Estimates, from a fitted model

Columns: ML-estimated direct energy gap [eV]; ML-estimated band gap [eV]; ML-estimated Debye temperature [K]
Sb2MoO8 (space group P1) | 3.07, 3.1, 453
ZnCa2O3 | 5.23, 4.7, 523
Ca0.3Mg0.7S | 4.89, 4.7, 482
Ba2InS3Cl | 3.69, 3.1, 217
Rb4As3Zn3S12 | 3.09, 2.6, 199
AlSi4P4 | 1.68, 1.7, 525
In0.1Sn0.9S | 1.29, 1.1, 217